Estimates, from a fitted model

For each compound: ML-estimated lattice constant a [Å]; ML-estimated atomic volume [Å³ per atom]; ML-estimated Vickers hardness [GPa]; ML-estimated Debye temperature θ_D [kelvin]; ML-estimated melting temperature T_m [K]
Eu2Hf2O7 (Fm-3m): 9.49 13.27 12.6 436 2600
Cs2PrZrAs3O12 (P213): 9.24 17.63 4.04 325 1600
TaTe0.94As0.06 (P63/mmc): 6.027 24.0 3.07 186 1700
Al2Cu0.17Zn0.83O4 (Fd-3m): 8.77 9.40 16.2 731 2000
Ce2SbPt2 (P4/mbm): 7.42 24.1 4.34 198 1900
ZnCrSb (#225): 4.489 18.76 3.37 257 1100
Y$_2$Fe$_{12}$As$_7$ (#176): 8.36 14.12 6.1 349 1400
Sm$_2$FeGa$_4$Ge$_2$ (#139): 4.268 19.01 3.63 298 1300
AuAgBr$_4$ (#82): 7.30 28.8 0.69 116 500
Cs2LiI3 (R-3): 6.60 43.1 0.292 123 770
Cs$_2$Ru$_2$Pt (#164): 5.627 33.1 1.74 116 930
NdCo1.71As1.84Sb0.16 (I4/mmm): 4.069 17.27 5.1 303 1600
CsSnCSe$_3$F (#187): 8.59 28.9 1.03 133 670
AgB2AsSe2 (I-4m2): 4.512 17.73 5.2 285 1100
Gd$_2$Pb$_2$Se$_7$ (#227): 8.82 26.6 1.60 187 1300
Hf2AlOs5B1.6Ge0.4 (P4/mbm): 9.22 13.77 14.1 341 2400
K$_3$Mg$_{20}$Al$_{14}$ (#221): 8.19 22.4 2.90 394 910
La$_{0.3}$Ce$_{0.7}$Pd$_2$N (#225): 6.88 15.96 5.9 246 1600
Ba$_6$Y$_2$Ir$_4$O$_{17}$ (#194): 5.809 14.67 7.4 326 1900
NbMoSnC (P-3m1): 3.172 14.92 3.64 342 2000
Mg2CoPt5B2 (P4/mbm): 8.37 13.23 7.3 291 1500
Zn2AgAu0.7C0.3 (Fm-3m): 8.86 15.54 2.80 208 860
BaCr$_2$N$_2$ (#139): 3.516 14.74 7.9 413 1900
AsIr$_2$ (#140): 5.803 15.00 9.1 271 1800
MgLuBRu (#129): 5.678 15.99 7.0 325 1600
Ca3Lu4O9 (R3): 6.278 14.14 8.2 401 2500
Ba$_{1.55}$Y$_{0.002}$Tm$_{1.25}$Mn$_{0.198}$Cu$_3$O$_{7.1}$ (#123): 3.946 12.88 6.5 377 1600
Sm0.5Gd0.5N (Fm-3m): 4.687 15.66 10.7 427 2500
CaOs$_2$ (#194): 5.551 17.91 7.7 263 2200
In2Bi3Ru4 (P4/mmm): 4.593 19.91 3.35 209 1200
GeSb$_2$S$_4$ (#166): 4.687 23.4 1.22 233 860
LaAu$_{0.8924}$O$_{0.0776}$Sb$_2$ (#129): 4.474 25.9 2.18 217 1400